Machine-learning estimates, not calculations

With ML-DFT-HSE06, we obtain for As on N's site next to a vacancy of Al in wurtzite AlN (P63mc) (remark: shallow levels aren't counted) a trap depth Ec − Et (-/2-) of 2.04 eV.
Calculations on Ca on Ga's site next to Nb on Ga's site in beta-Ga2O3 (C2/m) with ML-estimated DFT-HSE06 (remark: shallow levels aren't counted) yield a trap depth Ec − Et (+/0) of 0.88 eV.
With ML-DFT-HSE06, we obtain for Be on Al's site next to C on Al's site in α-Al2O3 (R-3c) (remark: shallow levels aren't counted) a trap depth Ec − Et (2-/4-) of 1.56 eV.
Calculations on a defect pair of a zinc monovacancy and substitutional indium on the zinc site in zinc-blende ZnTe with ML-estimated DFT-HSE06 (remark: shallow levels aren't counted) yield a trap depth Ec − Et (+/0) of 2.16 eV.
Calculations on a defect pair of substitutional tantalum on the tungsten site and substitutional sodium on the tungsten site in 2H-WSe2 (P6_3/mmc, #194) with estimated DFT-HSE06 (remark: shallow levels aren't counted) yield a trap depth Ec − Et (+/0) of 1.38 eV.
With estimated DFT-HSE06, we obtain for N on S's site next to Zr on W's site in 2H-WS2 (P63/mmc) (remark: shallow levels aren't counted) a trap depth Ec − Et (2-/3-) of 0.16 eV.
With ML-estimated DFT-HSE06, we obtain for a defect pair of substitutional germanium on the cerium site and substitutional chlorine on the oxygen site in ceria (CeO2) (remark: shallow levels aren't counted) a trap depth Ec − Et (+/-) of 0.46 eV.
With estimated DFT-HSE06, we obtain for a defect pair of substitutional lutetium on the hafnium site and substitutional indium on the silicon site in HfSiO4 (I4_1/amd, #141) (remark: shallow levels aren't counted) a trap depth Ec − Et (0/-) of 6.46 eV.
With ML-DFT-HSE06, we obtain for a defect pair of chlorine in an interstitial position and substitutional zirconium on the boron site in h-BN (remark: shallow levels aren't counted) a trap depth Ec − Et (2+/+) of 3.5 eV.
Calculations on a defect pair of substitutional sodium on the gallium site and substitutional beryllium on the gallium site in wurtzite GaN (P6_3mc, #186) with estimated DFT-HSE06 (remark: shallow levels aren't counted) yield a trap depth Ec − Et (2-/3-) of 1.2 eV.
Calculations on a defect pair of substitutional titanium on the cadmium site and substitutional antimony on the cadmium site in zinc-blende CdTe with ML-estimated DFT-HSE06 (remark: shallow levels aren't counted) yield a trap depth Ec − Et (2+/+) of 0.96 eV.
Calculations on a defect pair of substitutional nitrogen on the oxygen site and substitutional germanium on the strontium site in antiferrodistortive SrTiO3 with ML-predicted DFT-HSE06 (remark: shallow levels aren't counted) yield a trap depth Ec − Et (8+/7+) of 3.08 eV.